Machine-learning estimates, not calculations

1. beta-Ga2O3 (space group C2/m), As on O's site next to interstitial Be: ML-HSE06 hybrid DFT pair binding energy for (As_O–Beᵢ)⁺ from As_O⁻ + Beᵢ²⁺ (isolated defects minus complex) 1.26 eV
2. m-hafnium(IV) oxide, Br-on-O substitution neighboring a C-on-O substitution (Br_O–C_O): ML-HSE06 hybrid DFT pair binding energy for neutral pair from neutral constituents (isolated defects minus complex) 3.21 eV
3. wurtzite GaN (space group P63mc), Al on Ga's site next to Ti on Ga's site: ML-estimated HSE06 hybrid DFT pair binding energy for (Al_Ga–Ti_Ga)⁰ from Al_Ga⁰ + Ti_Ga⁰ (isolated defects minus complex) 0.01 eV